Estimates, from a fitted model

For each compound: ML-estimated band gap energy [eV]; ML-estimated atomic volume [Å³]; ML-estimated total thermal conductivity [W m⁻¹ K⁻¹]; ML-estimated ΔH_f [eV/at.]
NaIn0.95Fe0.05O2 | 3.23 12.2 5.2 -1.90
Ta3VRbCl11 | 1.30 24 1.63 -1.61
MgNa4P2 | 1.61 25 2.42 -0.56
H2Pb6O13 | 1.89 13.1 2.45 -0.94
Zn0.98Bi0.02O (P63mc, no. 186) | 3.12 12.2 22.1 -1.79
GeCuI2O8 | 2.66 14.1 1.88 -0.77
Ho0.8Y0.2VO3 | 1.53 11.3 4.01 -3.31
ScCsSrS3 | 3.12 27 1.44 -2.16
RuGdBa2O6 | 1.41 14.8 2.48 -2.72
Al2Hg0.98Zn0.02Se4 | 2.47 25 1.27 -0.84
AgTaLi4O5 | 3.48 10.2 1.58 -2.27
Na1.88Ag0.12ZnH4Se2O10 | 4.19 10.9 1.53 -1.24
Ir4ScRbS8 | 1.11 19.4 3.88 -0.84
Te4NbCuAg2 | 1.35 29 1.33 -0.28
LuScYb2O6 (P63cm, no. 185) | 4.18 13.2 4.28 -3.84
TbFeS3 | 0.78 19.2 1.71 -1.46
GeS0.4Se0.6 | 1.33 22 1.39 -0.32
Ca2Al2Si2O9 | 7.68 10.5 5.6 -3.44
Zn0.1Mn0.9Ga2Se4 (I-42m, no. 121) | 2.46 25 2.80 -0.79
MgSnTe4Cu2 | 0.93 29 2.44 -0.39
Ga1.8Ag0.2Se2.65 | 2.04 25 1.64 -0.73
CaSiAs2 | 1.53 23 5.0 -0.69
Cd3NbP3O13 | 3.96 12.9 2.12 -2.31
EuRbF3 (Pnma, no. 62) | 3.06 20 1.71 -3.61
Ag3HoCl6 | 3.69 24 0.354 -1.42
Li3ZnB5O10 | 4.69 9.5 2.91 -2.55
Fe3Ga4Nb3Ge6O24 | 1.66 12.2 2.06 -2.05
Br6Fe4S | 3.12 24 1.37 -0.74
Mg0.97Al1.28Pb0.7O4 | 3.70 10.8 4.06 -2.72
Ca2.1Sr0.9As2O8 (P21/c, no. 14) | 5.21 13.4 2.06 -2.63
Sr2TeO5 | 4.03 13.9 1.87 -2.46
Rh2Se3 | 0.53 17.8 3.99 -0.46